Output of a DFT surrogate for real and hypothetical materials:

ML-DFT-r2SCAN gives calcium gallate (CaGa₂O₄) (Ama2, no. 40) an electronic contribution to the dielectric constant of 3.21.
ML-DFT-r2SCAN predicts that HfO₂-Al₂O₃-SiO₂-Ta₂O₅ glass (20.7 mol% SiO₂, 12.6 mol% Al₂O₃ and 2.3 mol% Ta₂O₅, balance HfO₂) (remark: a learned potential made the glass) has a static relative permittivity of 13.3.
ML-DFT-r2SCAN predicts that the gold–tantalum anti-site defect pair in HfTa₃W₂AuO₁₆ (P2₁/c, no. 14) (charge: 0) has a formation energy of a close antisite pair of 2.90 eV.
ML-HSE06+D3 predicts that ZnAlAsSe (R3m, no. 160) has a predicted band gap Eg of 2.47 eV.